# Properties predicted by machine learning for real and hypothetical materials (not simulated directly)

We ran ML-r²SCAN+rVV10 shifted to the HSE06 gap on Cs4SiGeS6 (space group R3, No. 146) and found that its Abbe number is 20.7.
When RbNiFe(AsO4)2 (space group P2_1/c, No. 14) is calculated with ML-r²SCAN+U shifted to the HSE06 gap, the Abbe number is 25.5.
When C8H12BAsIN4Se2 (space group C2/m, No. 12) is calculated with ML-r²SCAN+rVV10 shifted to the HSE06 gap, the Abbe number is 9.3.
When C4H7B3FN2O12P3 (space group P-1, No. 2) is calculated with ML-r²SCAN+rVV10 shifted to the HSE06 gap, the Abbe number is 61.9.
When RbSbF6 (space group P4_2/mcm, No. 132) is calculated with ML-r²SCAN shifted to the HSE06 gap, the Abbe number is 91.
We ran ML-r²SCAN shifted to the HSE06 gap on BaSiF6 (space group Fm-3m, No. 225) and found that its Abbe number is 115.
We ran ML-r²SCAN+U shifted to the HSE06 gap on Rb3Zn2NiF9 (space group P-3m1) and found that its Abbe number is 81.
When C12Br12ClFN2O3 (space group P-1, No. 2) is calculated with ML-r²SCAN+rVV10 shifted to the HSE06 gap, the Abbe number is 16.0.
We ran ML-r²SCAN shifted to the HSE06 gap with spin–orbit coupling on MnNb8Mo3O32 (space group P1, No. 1) and found that its Abbe number is 15.4.
We ran ML-r²SCAN shifted to the HSE06 gap on Mg6V4P2O21 (space group Ibam) and found that its Abbe number is 29.0.
When alpha-BeSO4 is calculated with ML-r²SCAN shifted to the HSE06 gap, the Abbe number is 100.
We ran ML-r²SCAN+rVV10 shifted to the HSE06 gap on C18H24N4O8S2 (space group P-1) and found that its Abbe number is 22.2.
We ran ML-r²SCAN+U shifted to the HSE06 gap on Y24Cu7TiO48 (space group P1, No. 1) and found that its Abbe number is 9.3.
We ran ML-r²SCAN shifted to the HSE06 gap on BaRa3Sn4Te3SeO24 (space group P312, No. 149) and found that its Abbe number is 39.8.
We ran ML-r²SCAN shifted to the HSE06 gap on BaZnF4 (space group I41/a) and found that its Abbe number is 89.
We ran ML-r²SCAN shifted to the HSE06 gap on Ba2HIO6 (space group Cm) and found that its Abbe number is 46.2.